According to ML-DFT-r2SCAN, a (310) slab of ordered Sc0.0625Ga0.9375N [No. 217] has an E_surf of 2.24 J/m2.
At the ML-r²SCAN on a learned potential's paths level, interstitial tellurium diffusion in Li8As2Te [No. 166] (ion charge: 2, path: the easiest) shows an E_mig of 0.47 eV.